compound & symmetry & theory & result \\
\hline
orthorhombic ordered Ta$_{3}$Te$_{0.875}$S$_{0.125}$ & #57 & ML-r2SCAN & permittivity at 633 nm (ε1) 5.0 \\
TiV14Cr & Cmmm & ML-r2SCAN & mean interband ε2 from 800 to 2500 nm 33.3 \\
monoclinic In$_{8}$C$_{2}$Pt$_{3}$ & #12 & ML-r2SCAN & elastic constant (C12) 57 GPa \\
tetragonal intermetallic Sr$_{2}$CoAgAl$_{6}$ & #115 & ML-r2SCAN & wavelength (dip in reflectance) 516 nm \\